At the ML-r²SCAN level, Pd2ZnAl6 in C2/m shows a bulk modulus B0 of 117 GPa. At the ML-r²SCAN level, monoclinic Ca4ZnIn in C2/c, #15 shows a bulk modulus B0 of 26.2 GPa.